BaSc2(WO3)4 (Pc, #7) was studied in ML-r2SCANh (remark: without LO-TO splitting), where its top zone-centre optical mode equals 813 1/cm.
Within ML-DFT (r2SCAN), Sr3CdSe4 (I4/mmm) is found to have an electronic part of the relative permittivity at the r²SCAN level of 5.78.
Cs4KCeZrF12 (Fm-3m) was studied in ML-DFT (r2SCAN), where its mh* equals 48 m_e.
Within ML-DFT (r2SCAN), the (011) surface of La2Ge (Pnma) is found to have a work function Φ of 2.69 eV.
Within ML-DFT (r2SCAN), NaNi2Ga2 (P4/nmm) is found to have a formation energy per atom of -0.20 eV/atom.
Within ML-DFT (r2SCAN), the (101) face of K2AuAsSe4 (I-4, #82) is found to have a surface energy of 0.16 J/m².
TaPt3 on an O-terminated diamond(100) substrate was studied in ML-DFT (r2SCAN), where its areal energy density of the interface equals -0.93 J/m².
The neutral selenium vacancy (V_Se) in Li2GeSe3 (Imm2, #44) (Se-rich) was studied in ML-r2SCAN+rVV10, where its E_f equals 1.17 eV.
Within ML-r2SCAN+rVV10, amorphous B0.859N0.141:H (29 at.% H, 1.966 g/cm3) (remark: a learned potential made the glass) is found to have an elastic modulus of 189 GPa.
amorphous La20.6Al11.9Hf8.6O44.8N14.1 was studied in ML-r2SCAN+rVV10 (remark: a learned potential made the glass), where its density equals 6.26 g/cm3.
Within ML-r2SCAN+rVV10, Sc18In8As3Pb2N16 (P1) is found to have a shear modulus G of 48.5 GPa.
CaMn9Ge2 (I41/amd, #141) was studied in ML-DFT (r2SCAN), where its B0 equals 64 GPa.
Within ML-r2SCAN+rVV10, Ir2ZrS3 (P21/m, #11) is found to have a formation energy per atom of -0.85 eV/atom.
Within ML-DFT (r2SCAN), Ca3Ni2Zn9 (Immm, #71) is found to have a B0 of 68 GPa.
Within ML-DFT (r2SCAN), the largely disordered Ir3Cr/amorphous ZrO2 interface (remark: a learned potential made the glass) is found to have an unrelaxed interfacial separation energy per unit area of 2.47 J/m².
Within ML-DFT (r2SCAN), CeCuOS (P4/nmm, #129) is found to have an electron band mass of 1.33 m_e.
Within ML-hybrid DFT (HSE06), amorphous Ge66Y34 oxynitride with 39% N (remark: a learned potential made the glass) is found to have a predicted band gap including tail states of 3.71 eV.
amorphous Si30Mg8.4O48N13.6 was studied in ML-hybrid DFT (HSE06) (remark: a learned potential made the glass), where its predicted band gap including tail states equals 4.63 eV.
V2O5 (C2/m) was studied in ML-DFT (r2SCAN), where its static dielectric constant ε0 equals 18.7.
Diffusion of interstitial fluorine in AgAuF5 (C2/c, #15) (ion charge: -1, path: the easiest) was studied in ML-HSE06 on a learned potential's paths, where its activation energy for migration equals 0.47 eV.
A magnesium antisite on the silicon site (Mg_Si) in ordered MgSiAs1.5P0.5 (C2, #5) was studied in ML-r2SCAN with HSE06 band edges (remark: further charges may be stable), where its (-/0) thermodynamic transition level above the valence band edge equals 0.25 eV.
Within ML-DFT (r2SCAN), the (120) face of YGaN2 (Pna21, #33) is found to have a surface energy of 1.39 J/m².
Within ML-DFT (r2SCAN), ScNi2 on Si(111) is found to have an areal energy density of the interface of -0.47 J/m².
amorphous B26.9Al15.8O44.2N13.2 was studied in ML-DFT (r2SCAN) (remark: a learned potential made the glass), where its static dielectric constant ε0 equals 5.82.